Within ML-r²SCAN, Pb₂Y₂O₅ (Pna2₁) is found to have an electron band mass of 0.76 m_e. The Gd vacancy (VGd) in CsGdMgS₃ (Cmcm) (optimal growth conditions for forming the defect) was studied in ML-r²SCAN with HSE06 band edges (remark: further charges may be stable), where its defect formation energy with EF halfway between the VBM and CBM equals 2.04 eV. The (101̄2) surface plane of ZrIr₂C₃ (P3̄m1) was studied in ML-r²SCAN, where its surface energy σ equals 1.39 J/m2. melt-quenched amorphous silicon barium niobium oxide (Ba/(Si+Ba+Nb) = 0.39, Nb/(Si+Ba+Nb) = 0.02) was studied in ML-r²SCAN (remark: a learned potential made the glass), where its static dielectric constant ε0 equals 9.2.